Learned estimates of DFT results for possibly hypothetical materials:

Task: estimate the ML-r2SCAN with HSE06 band edges result for the V<sub>3</sub>Ir–GaN(0001) interface (remark: this method failed a lab check).
Answer: electron barrier 0.43 eV

Task: estimate the ML-r2SCAN with HSE06 band edges result for the ZrSi–O-terminated diamond(111) interface (remark: this method failed a lab check).
Answer: electron barrier 3.48 eV

Task: estimate the ML-r2SCAN with HSE06 band edges result for the Cu–AlGaN<sub>2</sub>(0001) interface (remark: this method failed a lab check).
Answer: electron barrier 1.97 eV

Q: What does ML-r2SCAN with HSE06 band edges give for the V<sub>3</sub>Sn–ZnO(000-1) interface (remark: this method failed a lab check)?
A: The electron barrier is 0.14 eV.

Q: What does ML-r2SCAN with HSE06 band edges give for the ZrGe–InP(001) interface (remark: this method failed a lab check)?
A: The electron barrier is 0.31 eV.

Q: What does ML-r2SCAN with HSE06 band edges give for the Ti<sub>3</sub>Ir–AlN(000-1) interface (remark: this method failed a lab check)?
A: The electron barrier is 1.61 eV.

Q: What does ML-r2SCAN with HSE06 band edges give for Ti3Pd5 on Ga2AsSb(110) (remark: this method failed a lab check)?
A: The electron barrier is 0.08 eV.

Task: estimate the ML-r2SCAN with HSE06 band edges result for the Er<sub>3</sub>Si<sub>5</sub>–AlN(10-10) interface (remark: this method failed a lab check; 4f levels left out).
Answer: electron barrier 2.33 eV

Q: What does ML-r2SCAN with HSE06 band edges give for RhGa on Si(001), with segregated Ga (remark: this method failed a lab check)?
A: The electron barrier is 0.65 eV.

Task: estimate the ML-r2SCAN with HSE06 band edges result for PdH on GaN(10-10) (remark: this method failed a lab check).
Answer: electron barrier 1.09 eV

Q: What does ML-r2SCAN with HSE06 band edges give for the NiZn–GaSb(110) interface (remark: this method failed a lab check)?
A: The electron barrier is 0.30 eV.

Task: estimate the ML-r2SCAN with HSE06 band edges result for the ScRh–SiGe(001) interface (remark: this method failed a lab check).
Answer: electron barrier 0.43 eV

Q: What does ML-r2SCAN with HSE06 band edges give for NbPt2 on β-Ga2O3(100) (remark: this method failed a lab check)?
A: The electron barrier is 0.62 eV.

Q: What does ML-r2SCAN with HSE06 band edges give for MgGa2 on GaP(001) (remark: this method failed a lab check)?
A: The electron barrier is 1.09 eV.

Q: What does ML-r2SCAN with HSE06 band edges give for Ti5Si3 on F-terminated diamond(111) (remark: this method failed a lab check)?
A: The electron barrier is 0.52 eV.

Q: What does ML-r2SCAN with HSE06 band edges give for VN on ZnO(10-10) (remark: this method failed a lab check)?
A: The electron barrier is -0.07 eV.